Task: estimate the ML-r²SCAN result for Ni4Ir2Pt3 [C2/m].
Answer: imaginary part of the interband dielectric function at 0.5 eV 163

Task: estimate the ML-r²SCAN result for Mg3Au6In2 [C2/m, No. 12].
Answer: imaginary part of the interband dielectric function at 0.5 eV 108

Task: estimate the ML-r²SCAN result for Sr6Ag5In [Immm, No. 71].
Answer: imaginary part of the interband dielectric function at 0.5 eV 79

Task: estimate the ML-r²SCAN result for Ce2Ni4GaSi [P-3m1, No. 164].
Answer: imaginary part of the interband dielectric function at 0.5 eV 67